# Learned estimates of DFT results for materials that may not exist (not first-principles results)

At the ML-DFT-r2SCAN level, a neutral O vacancy defect in LiGe₂VO₆ (P2₁/c) (oxygen chemical potential at its upper limit) shows an energy of formation of 3.67 eV.
At the ML-DFT-r2SCAN level, the (112) surface of MgMnTe2 (P-4m2) shows an E_surf of 0.40 J m-2.
According to ML-DFT-r2SCAN, amorphous 51.9ZnO-30.9HfO₂-10.5In₂O₃-6.6SnO₂ (mol%) (remark: a learned potential made the glass) has a static dielectric constant of 16.2.
At the ML-r2SCAN+rVV10 with HSE06 band edges level, Ni₃Si(100) [Pm-3m] deposited on AgGaS₂(101) [I-42d] (remark: this method failed a lab check) shows an electron injection barrier of 0.86 eV.
According to ML-r2SCAN+rVV10 with HSE06 band edges, CuS(0001) [P6₃/mmc] deposited on CdS(10-10) [P6₃mc] (remark: this method failed a lab check) has an electron injection barrier of 0.32 eV.
At the ML-r2SCAN+rVV10 level, ZnGe₂P₂ (P1) shows an enthalpy of formation of -0.18 eV per atom.
According to ML-HSE06 + SOC, an In₀.₆₈₇₅Al₀.₀₆₂₅Ga₀.₂₅As/In₀.₅Al₀.₅P heterostructure on a (110) InP substrate (remark: this method failed a lab check) has a valence band lineup (first layer measured from the second layer) of 0.60 eV.
According to ML-r2SCAN with HSE06 band edges, a Ti-on-Zr antisite in Hf₃Zr₉Ti₄O₃₂ (hafnium zirconium titanium oxide) (P2) (at the allowed chemical potentials that minimize its formation energy) (remark: further charges may be stable) has a defect formation enthalpy with the Fermi energy at midgap of 0.29 eV.